Surrogate-model predictions

At the ML-predicted r2SCAN+rVV10 level, the Mo-ended cubic perovskite-type SrMoO$_{3}$(001)–Cu(111) interface (remark: this method has passed no lab check, and failed one on pairs that react) shows a reversible work per unit area to separate the interface into two free surfaces of 1.7 J m⁻².
According to ML-predicted r2SCAN+rVV10, ZnGeAs$_{2}$(110) [I-42d] with a Co$_{2}$MnGe(111) [Fm-3m] overlayer (remark: this method failed a lab check: work of separation) has a work per unit area to separate the interface into two free surfaces of 2.6 J m⁻².
At the ML-predicted r2SCAN+rVV10 level, Rh$_{2}$S$_{3}$(100) [Pbcn] with a ThS$_{2}$(100) [Pnma] overlayer shows a work per unit area to separate the interface into two free surfaces of 0.7 J m⁻².
According to ML-predicted r2SCAN+rVV10, TaN(10-11) [P-62m] with a TiIr$_{3}$(110) [Pm-3m] overlayer has a work per unit area to separate the interface into two free surfaces of 4 J m⁻².